ML-r2SCAN predicts that Ir3MnPt2 (P4mm) has an ε″ (interband, 3 eV) of 17.9. ML-r2SCAN predicts that La2Zr4Pd2PtRh2 (Pmma) has an ε″ (interband, 1.5 eV) of 23.3.